interface of Ga0.6875In0.3125As with Ga0.6875Al0.3125As on InP(001) by ML-HSE06 + SOC (remark: this method failed a lab check) -> conduction band discontinuity ΔEc (positive if higher in Al0.3125Ga0.6875As) 0.46 eV
interface of Ge0.625Si0.375 with Ge0.875Si0.125 on InP(001) by ML-HSE06 + SOC (remark: this method failed a lab check) -> conduction band discontinuity ΔEc (positive if higher in Si0.125Ge0.875) 0.12 eV
interface of AlSb with Al0.8125In0.1875As on GaSb(110) by ML-HSE06 + SOC (remark: this method failed a lab check) -> conduction band discontinuity ΔEc (positive if higher in In0.1875Al0.8125As) -0.64 eV
In0.5Ga0.5P/AlP0.9375Sb0.0625 on GaAs(001) by ML-HSE06 + SOC (remark: this method failed a lab check) -> conduction band discontinuity ΔEc (positive if higher in AlP0.9375Sb0.0625) -0.44 eV
interface of In0.125Al0.25Ga0.625Sb with Hg0.3125Zn0.6875S0.0625Te0.9375 on GaSb(001) by ML-HSE06 + SOC (remark: this method failed a lab check) -> conduction band discontinuity ΔEc (positive if higher in Hg0.3125Zn0.6875S0.0625Te0.9375) -0.20 eV
interface of Hg0.3125Cd0.25Mg0.4375S with Mg0.5625Cd0.4375S on Cd0.4375Mg0.5625S(001) by ML-HSE06 + SOC (remark: this method failed a lab check) -> conduction band discontinuity ΔEc (positive if higher in Cd0.4375Mg0.5625S) 0.67 eV
interface of In0.1875Ga0.8125As0.625Sb0.375 with In0.0625Al0.9375As0.0625P0.1875Sb0.75 on GaSb(001) by ML-HSE06 + SOC (remark: this method failed a lab check) -> conduction band discontinuity ΔEc (positive if higher in In0.0625Al0.9375As0.0625P0.1875Sb0.75) 0.83 eV
AlP0.1875Sb0.8125/Al0.8125Ga0.1875Sb on GaSb(001) by ML-HSE06 + SOC (remark: this method failed a lab check) -> conduction band discontinuity ΔEc (positive if higher in Al0.8125Ga0.1875Sb) 0.25 eV